Properties predicted by machine learning for known or invented materials (not first-principles results)

amorphous Ti15.3Ge11.1In8.3O65.3 was studied in ML-r2SCAN+rVV10 (remark: a learned potential made the glass), where its Young's modulus equals 97 GPa.

an orthorhombic RbKTeO4(010) slab in Ama2 (from the bulk band edges) was studied in ML-DFT-HSE06, where its ionisation energy equals 6.71 eV.

orthorhombic LaPdZn2Ga in Imm2 was studied in ML-DFT-r2SCAN, where its unscreened plasma frequency equals 4.98 eV.

V3Si on a ZnO(10-10) substrate was studied in ML-r2SCAN with HSE06 band edges (remark: this method failed a lab check), where its Schottky barrier Φn equals -0.12 eV.

The (0001) surface of Ti6V2S in P-3m1 was studied in ML-DFT-r2SCAN, where its work function φ equals 4.16 eV.

Within ML-r2SCAN and HSE06, SrRhAtO6 in P312 is found to have a high-frequency dielectric constant ε∞ of 5.61.

triclinic Ti2Be5ZnN6 in P1 was studied in ML-DFT-r2SCAN, where its B0 equals 216 GPa.

Within ML-DFT-r2SCAN, CaYAl2B9 in Cmm2 is found to have a predicted electronic band gap of 0.00 eV.

SiO2(101) [P4_12_12] with a B1 ThSe(100) overlayer was studied in ML-r2SCAN+rVV10 with HSE06 band edges (remark: this method failed a lab check), where its Schottky barrier Φn equals 2.27 eV.

hexagonal CaNi2Cu3 in P6/mmm was studied in ML-DFT-r2SCAN, where its B0 equals 121 GPa.

Within ML-r2SCAN+rVV10 with HSE06 band edges, α-Li3N(10-10) with an orthorhombic PtSi(101) overlayer (remark: this method failed a lab check) is found to have a Schottky barrier Φn of 0.68 eV.

Within ML-r2SCAN+rVV10 with HSE06 band edges, the Y(0001)–1L-Sb2Te3 interface (remark: this method failed a lab check) is found to have a Schottky barrier Φn of -0.13 eV.

Within ML-r2SCAN+rVV10 with HSE06 band edges, a cubic perovskite KTaO3(100)/orthorhombic Sr3Sn2O7(100) heterostructure is found to have a valence-band offset (KTaO3 minus Sr3Sn2O7) of -0.84 eV.

Within ML-DFT-r2SCAN, a neutral Sn vacancy in rhombohedral SrIrInSn in R3m (at the Sn-rich extreme) is found to have an energy of formation of 2.19 eV.

Within ML-r2SCAN with HSE06 band edges, an O self-interstitial in triclinic Pm7AlO12 in P-1 (remark: further charges may be stable; 4f levels left out) is found to have a (+/0) thermodynamic transition level above the valence band edge of 0.72 eV.

orthorhombic BaBiO(BO3) in Pna2_1 was studied in ML-DFT-r2SCAN, where its formation energy per atom equals -2.40 eV atom⁻¹.

Within ML-DFT-r2SCAN, tetragonal WRu3Si2 in P4/mmm is found to have a formation energy per atom of -0.45 eV atom⁻¹.

orthorhombic Ba2Y3Si2O8F5 in Pba2 was studied in ML-DFT-r2SCAN, where its formation energy per atom equals -3.75 eV atom⁻¹.

the junction between InxGa1−xAs (x = 0.5625) and In0.125Al0.875As0.5Sb0.5, coherently strained to (001)-oriented InP was studied in ML-HSE06 with spin–orbit coupling (remark: this method failed a lab check), where its valence-band offset (In0.5625Ga0.4375As minus In0.125Al0.875As0.5Sb0.5) equals -0.05 eV.

Within ML-r2SCAN+rVV10 with HSE06 band edges, the As(01-12)–1L-phosphorene interface (remark: this method failed a lab check) is found to have a Schottky barrier Φn of 0.61 eV.

Within ML-DFT-r2SCAN, a spinel Ti2MnO4(310) slab is found to have a work function φ of 3.56 eV.

Within ML-r2SCAN+rVV10 with HSE06 band edges, monoclinic ZrO2(11-1) with a CdI2-type PdTe2(0001) overlayer (remark: this method failed a lab check) is found to have a Schottky barrier Φn of 2.22 eV.

Ta(C2H6OCu)2(CuCN)2 in P-1 was studied in ML-DFT-HSE06, where its high-frequency dielectric constant ε∞ equals 3.55.

Within ML-r2SCAN+U, triclinic CsRbV4Fe2O14 in P-1 is found to have a modulus of elasticity in shear of 22.9 GPa.

In(101)/Ga2O3(01−12) (corundum structure) was studied in ML-r2SCAN+rVV10 with HSE06 band edges, where its Schottky barrier Φn equals 0.91 eV.

A substitutional Pr impurity at the Na site in orthorhombic RbNa2BO3 in Pmmn was studied in ML-DD-RSH-CAM (remark: further charges may be stable; 4f levels left out), where its (+/0) thermodynamic transition level above the valence band edge equals 6.87 eV.

orthorhombic Y5As4Te in Immm was studied in ML-DFT-r2SCAN (remark: without LO-TO splitting), where its ω_max(Γ) equals 223 cm-1.

cubic SrMg(110) on a cubic SnTe(100) substrate was studied in ML-r2SCAN+rVV10 (remark: this method failed a lab check), where its work per unit area to separate the interface into two free surfaces equals 1.22 J m-2.

Within ML-r2SCAN+rVV10 with HSE06 band edges, Fd-3m Ag2MoO4(111) on F-43m ZnSe(111)A is found to have a valence-band offset (Ag2MoO4 minus ZnSe) of -0.88 eV.

cubic ZnP2N4 in Fd-3m was studied in ML-HSEsol, where its predicted electronic band gap equals 4.83 eV.

Within ML-r2SCAN+rVV10, Ir(001)/TiSi-terminated Ti5Si3(0001) (Mn5Si3 structure) (remark: this method failed a lab check) is found to have a reversible work per unit area to separate the interface into two free surfaces of 5.55 J m-2.

NbCrN on AlGaN2(000-1) was studied in ML-r2SCAN with HSE06 band edges (remark: this method failed a lab check), where its Schottky barrier Φn equals 1.94 eV.